Estimated by a model fitted to DFT

| crystal | functional | remark | interfacial work of separation [J/m^2] |
|---|---|---|---|
| trigonal Te(10-10) on top of cubic LaAlO3(110) | ML-predicted r²SCAN+rVV10 | - | 0.36 |
| cubic LuS(100) on top of cubic GaN(110) | ML-predicted r²SCAN+rVV10 | this method failed a lab check: work of separation | 1.72 |
| Ccce AuSn4(110) on Fm-3m NbN(100) | ML-predicted r²SCAN+rVV10 | - | 1.04 |
| Fm-3m NaCl(110) on P42/nmc ZrO2(100) | ML-predicted r²SCAN+rVV10 | - | 0.55 |
| Pm-3n W(110) on R-3m RbHoS2(0001) | ML-predicted r²SCAN+rVV10 | this method failed a lab check: work of separation | 0.43 |
| tetragonal Mo5Si3(100) on top of rhombohedral KLaTe2(10-14) | ML-predicted r²SCAN+rVV10 | this method failed a lab check: work of separation | 1.53 |
| Ga(010)/VN(001) | ML-predicted r²SCAN+rVV10 | this method has passed no lab check, and failed one on pairs that react | 1.34 |
| Pm-3m MgAg(110) on Ibam Ti6Ge5(010) | ML-predicted r²SCAN+rVV10 | - | 1.93 |